Crystal  Symmetry  System  Method  Remark  (0/+) level relative to the valence band maximum [eV]
silver gallium sulfide AgGa5S8  F-43m  Ga self-interstitial (Ga_i)  ML-r²SCAN with HSE06 band edges  further charges may be stable  1.1
NaB(OH)4  P212121  Ga on H's site  ML-HSE06  further charges may be stable  2.8
aluminum tungsten oxide AlWO4  C2/m  H interstitial (H_i)  ML-r²SCAN with HSE06 band edges  further charges may be stable  1.7
mercury zinc selenide HgZn2Se3  Cc  Al on the Zn site (Al_Zn)  ML-DD-RSH-CAM  further charges may be stable  1.9